Neural-network predictions (not calculations):

With ML-r²SCAN+U, we obtain for CrF6Mg (P4/mbm) an average electron effective mass of 15.5 m_0.
With ML-DFT-r2SCAN, we obtain for K2Mn2Cu2Pt2S7 (P-1) an average electron effective mass of 1.82 m_0.
Calculations on H6K2LiRh (P-3m1) with ML-DFT-r2SCAN yield an average electron effective mass of 0.86 m_0.
Calculations on RbNaHfS3 (C2/c) with ML-r²SCAN+rVV10 yield an average electron effective mass of 1.18 m_0.
Calculations on NiO8P2Ti (R3) with ML-r²SCAN+U yield an average electron effective mass of 22.7 m_0.
With ML-DFT-r2SCAN, we obtain for FeMo2O6Sn (R3) an average electron effective mass of 10.0 m_0.
With ML-DFT-r2SCAN, we obtain for K3Na2Au3Cl14 (C2/c) an average electron effective mass of 3.9 m_0.
Calculations on C9H4Br3OSPb (P21/c) with ML-r²SCAN+rVV10 yield an average electron effective mass of 2.42 m_0.
With ML-DFT-r2SCAN, we obtain for AgCsO12RuU3 (R-3m) an average electron effective mass of 8.7 m_0.
Calculations on BaCaNBr (R3m) with ML-DFT-r2SCAN yield an average electron effective mass of 0.63 m_0.
With ML-r²SCAN+rVV10, we obtain for O2H6B10 (P-1) an average electron effective mass of 2.44 m_0.
Calculations on Ag2CdGeSe3S (Cm) with ML-DFT-r2SCAN yield an average electron effective mass of 0.104 m_0.